Machine-learning estimates, not calculations

1. monoclinic CaAl₄O₇(100)/cubic TmN(100) interface: surrogate r2SCAN+rVV10 ideal work of separation (W_sep) 0.92 J m-2
2. Fm-3m Pt(111) on Pnnm CrB4(001): surrogate r2SCAN+rVV10 ideal work of separation (W_sep) 4.7 J m-2
3. rock salt-structured VC(110) covered by Ce(111): surrogate r2SCAN+rVV10 (remark: this method has passed no lab check, and failed one on pairs that react) separation work 4.45 J m-2
4. Fd-3m Ti2C(111) on P-3m1 MgBe2N2(0001): surrogate r2SCAN+rVV10 (remark: this method failed a lab check: work of separation) ideal work of separation (W_sep) 3.38 J m-2
5. cubic LaSe(100)/cubic YNi₂(111) interface: surrogate r2SCAN+rVV10 ideal work of separation (W_sep) 1.76 J m-2
6. Pm-3m LaZn(110) on P63/mmc Er(10-10): surrogate r2SCAN+rVV10 ideal work of separation (W_sep) 2.05 J m-2
7. cubic Fe(100)/cubic SrHg(111) interface: surrogate r2SCAN+rVV10 ideal work of separation (W_sep) 1.87 J m-2
8. 6H SiC(0001)B/rhombohedral MoS₂(0001) interface: surrogate r2SCAN+rVV10 ideal work of separation (W_sep) 0.64 J m-2
9. orthorhombic VB(010)/cubic TiTc(111) interface: surrogate r2SCAN+rVV10 ideal work of separation (W_sep) 5.45 J m-2
10. tetragonal TaO₂(100)/orthorhombic Cs₂P₃(001) interface: surrogate r2SCAN+rVV10 (remark: this method failed a lab check: work of separation) ideal work of separation (W_sep) 0.41 J m-2
11. cubic Ag(100)/cubic KTaO₃(110) interface: surrogate r2SCAN+rVV10 (remark: this method failed a lab check: work of separation) ideal work of separation (W_sep) 0.79 J m-2
12. orthorhombic V₃B₄(112)/monoclinic Nb₆C₅(110) interface: surrogate r2SCAN+rVV10 ideal work of separation (W_sep) 3.94 J m-2
13. tetragonal Cu₂ZnGeSe₄(001)/tetragonal HfO₂(001) interface: surrogate r2SCAN+rVV10 ideal work of separation (W_sep) 0.44 J m-2
14. TaN(112̄0) (ε-TaN type) covered by Ba(110): surrogate r2SCAN+rVV10 (remark: this method has passed no lab check, and failed one on pairs that react) separation work 1.99 J m-2
15. trigonal Sc₂C(011̄1)/hexagonal SrAs(101̄0) interface: surrogate r2SCAN+rVV10 (remark: this method failed a lab check: work of separation) ideal work of separation (W_sep) 1.53 J m-2
16. Pm-3n Mo3Ge(100) on R-3 Mo3Te4(10-11): surrogate r2SCAN+rVV10 ideal work of separation (W_sep) 2.25 J m-2
17. I4/mcm Ba3TiS5(001) on F-43m InAs(100): surrogate r2SCAN+rVV10 ideal work of separation (W_sep) 0.92 J m-2
18. orthorhombic Ru₄Si₃(001)/cubic Au(110) interface: surrogate r2SCAN+rVV10 ideal work of separation (W_sep) 3.05 J m-2
19. cubic Mo(110)/orthorhombic GdGaO₃(100) interface: surrogate r2SCAN+rVV10 (remark: this method failed a lab check: work of separation) ideal work of separation (W_sep) 2.19 J m-2
20. R-3m Cs2O(0001) on R-3m KLaTe2(0001): surrogate r2SCAN+rVV10 ideal work of separation (W_sep) 0.2 J m-2
21. cubic Cs(111)/hexagonal Ti₂AlN(0001) interface: surrogate r2SCAN+rVV10 ideal work of separation (W_sep) 0.7 J m-2
22. tetragonal Zr₃Si(110)/cubic ScPt₃(110) interface: surrogate r2SCAN+rVV10 ideal work of separation (W_sep) 5.47 J m-2
23. cubic YIr₂(100)/tetragonal Cu₂ZnGeTe₄(001) interface: surrogate r2SCAN+rVV10 (remark: this method failed a lab check: work of separation) ideal work of separation (W_sep) 2.4 J m-2
24. orthorhombic ZrSi(001)/rhombohedral KSmS₂(0001) interface: surrogate r2SCAN+rVV10 (remark: this method failed a lab check: work of separation) ideal work of separation (W_sep) 0.24 J m-2